1. VS2F2 (P-1), (10-2) surface, from the bulk band edges: ML-HSE06 hybrid DFT ionization potential 6.28 eV
2. Si(AsO4)F(1 1 1) (#15), from the bulk band edges: ML-HSE06 hybrid DFT ionization potential 10.79 eV
3. SrF2(111)/CuZn(110) interface: ML-r2SCAN+rVV10 with HSE06 band edges electron barrier 3.59 eV
4. Li3SbO4 (#13): ML-r2SCANh static dielectric constant 12.4